This document contains no calculations or measurements, only machine-learned estimates of what each named method would give. Some random noise has been added.

Note that the surrogate DFT-HSE06 defect-defect binding energy for a defect pair in 1L MoTe2 with the Au-on-Te substitution next to Si substituting for Mo (remark: all defects neutral) is about 1.6 eV.
If surrogate DFT-HSE06 is used for a pair made of a substitutional Sb impurity at the P site and a P monovacancy (Sb_P–V_P) in indium monophosphide, the resulting binding energy (positive if they attract) (between neutral defects) is 0.7 eV.
In the case of Ag on W's site next to Fe on W's site in 2H-WSe2 (P63/mmc), the pair binding energy (neutral defects, energy released on pairing) from surrogate DFT-HSE06 is about 0.8 eV.
Based on surrogate DFT-HSE06, the E_bind for neutral defects (energy released on pairing) for a Sb_Al-Naᵢ pair in zinc-blende AlAs (F-43m) is estimated at 0.6 eV.
Question: For a Sc interstitial next to a vanadium atom occupying an In lattice site in CuAu-I ordered GaInAs2 (P-4m2, an ordered alloy), what is the pairing energy (neutral defects, > 0 is attractive) in surrogate DFT-HSE06? Answer: 0.9 eV.
Surrogate DFT-HSE06 puts the defect-defect binding energy for the Mn adatom as a nearest neighbour of Ti at a site normally held by Te in 1L MoTe2 (remark: all defects neutral) at 1.7 eV.
Surrogate DFT-HSE06 | the (Al_{Ga} + V_{O}) complex in InGaZnO4 (#10, ordered alloy phase) | complex binding energy (neutral defects, positive means attraction) | -0.4 eV
Surrogate DFT-HSE06 puts the binding energy (positive if they attract) (between neutral defects) for the complex formed by N on the Te site and the S interstitial in zinc-blende CdTe (F-43m, #216) at about 1.5 eV.
Surrogate DFT-HSE06 E_bind (positive means attraction) for neutral defects for Ba on Ga's site next to H on P's site in zinc-blende GaP (F-43m): about 3.11 eV.
In the surrogate DFT-HSE06 description of the Pt_Si–Te_O pair in alpha-quartz SiO2 (No. 154), the complex binding energy for neutral pair from neutral constituents (positive if bound) is about 2.74 eV.
